Calculated results with some random noise added

formula  system  functional  result
3C-SiC  O on C's site next to a vacancy of Si  approximate HSE06  ε(+1/0) measured down from the conduction band edge 1.46 eV
h-BN  vacancy on the nitrogen site beside beryllium at a boron site  approximate HSE06  transition level below conduction band (+2/0) 5.88 eV